Estimated by a model fitted to DFT

* Pmmn CuTe(001) on Pnma SrCaSi(001): ML-estimated r2SCAN+rVV10 (remark: this method failed a lab check: work of separation) work of separation 1.1 J/m²
* MoTe₂(001) (P2₁/m) on a Cd(10-10) (P6₃/mmc) substrate: ML-estimated r2SCAN+rVV10 work of separation 0.5 J/m²
* Immm Nb3B4(001) on P-6m2 MoP(10-11): ML-estimated r2SCAN+rVV10 work of separation 4.6 J/m²
* P21/c SrBiO3(011) on Pnma SrCO3(001): ML-estimated r2SCAN+rVV10 work of separation 1.1 J/m²